# A fitted model's guesses for possibly hypothetical materials

Calculations on non-crystalline Ge15Sb6Te79 with ML-r²SCAN+rVV10 (remark: a learned potential made the glass) yield a modulus of elasticity in tension of 19.8 GPa.
Calculations on non-crystalline Zn0.65Mg0.21Zr0.14O0.456N0.456 with ML-r²SCAN+rVV10 (remark: a learned potential made the glass) yield a modulus of elasticity in tension of 108 GPa.
With ML-r²SCAN+rVV10, we obtain for non-crystalline As28Ge12Se60 (remark: a learned potential made the glass) a modulus of elasticity in tension of 14.8 GPa.
Calculations on non-crystalline As45Ge7Se48 with ML-r²SCAN+rVV10 (remark: a learned potential made the glass) yield a modulus of elasticity in tension of 16.8 GPa.
Calculations on non-crystalline 63.9Ta2O5–36.1GeO2 (mol%) with ML-r²SCAN+rVV10 (remark: a learned potential made the glass) yield a modulus of elasticity in tension of 86 GPa.
Calculations on amorphous As61Se20Te19 with ML-r²SCAN+rVV10 (remark: a learned potential made the glass) yield a modulus of elasticity in tension of 19.8 GPa.
With ML-r²SCAN+rVV10, we obtain for amorphous Sb12Te62S26 (remark: a learned potential made the glass) a modulus of elasticity in tension of 19.0 GPa.
With ML-r²SCAN+rVV10, we obtain for non-crystalline Ga19Ge21S60 (remark: a learned potential made the glass) a modulus of elasticity in tension of 31.5 GPa.
With ML-r2SCAN, we obtain for a-B37Ti36Zr27 (remark: a learned potential made the glass; the modulus is about 15% above a fully relaxed glass's) a modulus of elasticity in tension of 150 GPa.
Calculations on non-crystalline 28.2Al2O3–38.5SrO–26.9HfO2–6.4SnO2 (mol%) with ML-r²SCAN+rVV10 (remark: a learned potential made the glass) yield a modulus of elasticity in tension of 97 GPa.
With ML-r²SCAN+rVV10, we obtain for non-crystalline In6Zr78Se16 (remark: a learned potential made the glass) a modulus of elasticity in tension of 82 GPa.
Calculations on non-crystalline 40.8In2O3–39.4WO3–19.7HfO2 (mol%) with ML-r²SCAN+rVV10 (remark: a learned potential made the glass) yield a modulus of elasticity in tension of 86 GPa.
Calculations on non-crystalline Si0.74Al0.1B0.09Ba0.07O0.898N0.624 with ML-r²SCAN+rVV10 (remark: a learned potential made the glass) yield a modulus of elasticity in tension of 114 GPa.
Calculations on non-crystalline 62.5TiO2–13.6Al2O3–19.3ZrO2–4.5SiO2 (mol%) with ML-r²SCAN+rVV10 (remark: a learned potential made the glass) yield a modulus of elasticity in tension of 131 GPa.
With ML-r²SCAN+rVV10, we obtain for amorphous As93B7 oxynitride with 68% N (remark: a learned potential made the glass) a modulus of elasticity in tension of 70 GPa.
With ML-r²SCAN+rVV10, we obtain for non-crystalline La0.52Al0.28Hf0.2O1.164N0.291 (remark: a learned potential made the glass) a modulus of elasticity in tension of 97 GPa.
Calculations on non-crystalline 40.2SnO2–30.4BaO–20.7WO3–8.7In2O3 (mol%) with ML-r²SCAN+rVV10 (remark: a learned potential made the glass) yield a modulus of elasticity in tension of 67 GPa.
With ML-r²SCAN+rVV10, we obtain for amorphous S49Hf46Ge5 oxide (remark: a learned potential made the glass) a modulus of elasticity in tension of 67 GPa.
Calculations on amorphous Y51Zr38Ni11 oxide with ML-r²SCAN+rVV10 (remark: a learned potential made the glass) yield a modulus of elasticity in tension of 123 GPa.
Calculations on non-crystalline 45.1In2O3–42.1ZnO–5.3Ga2O3–7.5WO3 (mol%) with ML-r²SCAN+rVV10 (remark: a learned potential made the glass) yield a modulus of elasticity in tension of 102 GPa.
Calculations on amorphous Co43Fe32Hf25 with ML-r2SCAN (remark: a learned potential made the glass; the modulus is about 15% above a fully relaxed glass's) yield a modulus of elasticity in tension of 137 GPa.
With ML-r²SCAN+rVV10, we obtain for amorphous Zn49Sn47Ga4 oxide (remark: a learned potential made the glass) a modulus of elasticity in tension of 116 GPa.
With ML-r²SCAN+rVV10, we obtain for non-crystalline As55S15Te23Se7 (remark: a learned potential made the glass) a modulus of elasticity in tension of 19.4 GPa.
With ML-r²SCAN+rVV10, we obtain for amorphous Al66Ni25H9 at 2.334 g/cm³ (remark: a learned potential made the glass) a modulus of elasticity in tension of 129 GPa.